The numbers that follow are not calculations or measurements: all are machine-learned estimates of what the specified method would give. Some random noise has been added.

For the 1NN complex of Nb at a site normally held by Si with substitutional Nb on the Si site in Si3N4, we find the ML-predicted HSE06 complex binding energy (sum of the two neutral formation energies minus that of the neutral pair) to be about 1.0 eV.
ML-predicted HSE06 complex binding energy (sum of the two neutral formation energies minus that of the neutral pair) for a single Pt atom replacing Al and one Br atom in place of a host O atom side by side in LaAlO3: 0.6 eV.
Question: For a pair of adjacent defects in zinc-blende GaP comprising the La-on-Ga substitution and Ru at an interstitial site, what is the pair stabilization energy (energy saved by combining two neutral defects into a neutral complex) in ML-predicted HSE06? Answer: about 1.4 eV.
Applied to the first-neighbour pair formed by a single Pt interstitial and a single As atom replacing O in cuprite Cu2O, ML-predicted HSE06 gives the pair binding energy (energy of the isolated neutral defects minus that of the neutral pair) as about 2.5 eV.
Property: binding energy (cost of moving the two defects far apart, all species neutral); system: P occupying one N site and an extra F atom between lattice sites side by side in BN (F-43m); ML-predicted HSE06 value: about 1.7 eV.
With ML-predicted HSE06, the neutral-pair binding energy (positive when the pair is more stable than its separate neutral parts) for one P atom in place of a host C atom and the N interstitial side by side in 3C-SiC is about 1.9 eV.
With the ML-predicted HSE06 functional, the neutral complex binding energy for the 1NN complex of the Ag_i defect with the O_i defect in zinc-blende AlAs works out to 1.2 eV.
ML-predicted HSE06 predicts the neutral binding energy (referenced to the two isolated neutral defects, positive if pairing is favoured) for the nearest-neighbour pair of Si on the O sublattice and the Hf_i defect in wurtzite ZnO to be 2.9 eV.
Method: ML-predicted HSE06; property: pairing energy (isolated neutral defects minus neutral pair, positive if bound); structure: a pair of adjacent defects in InGaAs2 comprising the H_i defect and an interstitial F atom; value: 1.07 eV.
Here the pair binding energy (energy of the isolated neutral defects minus that of the neutral pair) for bixbyite Y2O3 containing an extra H atom between lattice sites and the H-on-O substitution as nearest neighbours is given by ML-predicted HSE06 as about 2.6 eV.
The ML-predicted HSE06 pair binding strength (energy by which the neutral pair lies below its separate neutral constituents) for a pair of adjacent defects in zinc-blende GaSb comprising one Co atom in place of a host Ga atom and W on the Ga sublattice is -0.06 eV.
If you need the binding energy (drop in energy from two distant neutral defects to one neutral pair) for an extra Co atom between lattice sites paired with one Bi atom in place of a host Si atom at nearest-neighbour distance in orthorhombic Si2N2O, ML-predicted HSE06 gives 3.1 eV.
Applied to Si2N2O (Cmc21) containing the N interstitial and interstitial Ru as nearest neighbours, ML-predicted HSE06 gives the pair binding energy (energy of the isolated neutral defects minus that of the neutral pair) as 4.5 eV.
Method: ML-predicted HSE06; property: pairwise binding energy; structure: the Cd-on-B substitution adjacent to Cl substituting for As in zinc-blende BAs (remark: all defects neutral); value: 3.1 eV.
For N substituting for O paired with Cr at an interstitial site at nearest-neighbour distance in Cu2O, we find the ML-predicted HSE06 binding energy (energy released when two neutral defects form a neutral pair) to be 2.2 eV.
Checked the ML-predicted HSE06 binding energy (separated minus paired, all defects neutral) for ZnSe (F-43m) with the Mn interstitial sitting right next to substitutional S on the Se site and got about 1.1 eV.
Next is a pair of adjacent defects in Hf0.5Zr0.5O2 in hafnia's polar orthorhombic form, with Hf and Zr in alternate (001) planes comprising an interstitial Co atom and an interstitial Hf atom, where ML-predicted HSE06 puts the neutral-pair binding energy (positive when the pair is more stable than its separate neutral parts) at 0.4 eV.
According to ML-predicted HSE06, the pair binding energy (neutral charge states, negative if unbound) for a complex of the Te_O substitutional defect and one Fe atom in an interstitial position at nearest-neighbour separation in bixbyite Y2O3 equals 0.0 eV.
